# Output of a DFT surrogate for materials that may not exist (not calculations)

Q: What does ML-r2SCAN+rVV10 with HSE06 band edges give for a film of La (001) on LiTaO<sub>3</sub> (10−10)?
A: The Schottky barrier Φ<sub>n</sub> is 0.53 eV.

Task: estimate the ML-r2SCAN+rVV10 with HSE06 band edges result for a film of Tl (0001) on zinc blende-type SiC (110).
Answer: Schottky barrier Φ<sub>n</sub> 0.57 eV

Q: What does ML-r2SCAN+rVV10 with HSE06 band edges give for Cu(111) on BaF2(110) (fluorite structure)?
A: The Schottky barrier Φ<sub>n</sub> is 4.08 eV.

Task: estimate the ML-r2SCAN+rVV10 with HSE06 band edges result for a film of Zr (0001) on LaScO<sub>3</sub> (010).
Answer: Schottky barrier Φ<sub>n</sub> 1.85 eV

Task: estimate the ML-r2SCAN+rVV10 with HSE06 band edges result for a film of Ru (0001) on MgSiN<sub>2</sub> (010).
Answer: Schottky barrier Φ<sub>n</sub> 2.98 eV

Q: What does ML-r2SCAN+rVV10 with HSE06 band edges give for a film of Ba (110) on Ta<sub>2</sub>O<sub>5</sub> (110)?
A: The Schottky barrier Φ<sub>n</sub> is 0.51 eV.

Task: estimate the ML-r2SCAN+rVV10 with HSE06 band edges result for a film of Ag (001) on Li-terminated LiAlO<sub>2</sub> (101).
Answer: Schottky barrier Φ<sub>n</sub> 2.90 eV

Task: estimate the ML-r2SCAN+rVV10 with HSE06 band edges result for Sn(100) on LaScO3(010) (orthorhombic perovskite structure).
Answer: Schottky barrier Φ<sub>n</sub> 2.76 eV

Task: estimate the ML-r2SCAN+rVV10 with HSE06 band edges result for a film of In (101) on Na<sub>2</sub>O (111).
Answer: Schottky barrier Φ<sub>n</sub> 1.45 eV

Q: What does ML-r2SCAN+rVV10 with HSE06 band edges give for a film of Nb (110) on quartz-type GeO<sub>2</sub> (0001)?
A: The Schottky barrier Φ<sub>n</sub> is 0.78 eV.

Q: What does ML-r2SCAN+rVV10 with HSE06 band edges give for a film of Na (110) on Sb<sub>2</sub>O<sub>3</sub> (100)?
A: The Schottky barrier Φ<sub>n</sub> is 0.22 eV.

Q: What does ML-r2SCAN+rVV10 with HSE06 band edges give for a film of Ag (001) on corundum-type Ga<sub>2</sub>O<sub>3</sub> (01−12)?
A: The Schottky barrier Φ<sub>n</sub> is 1.26 eV.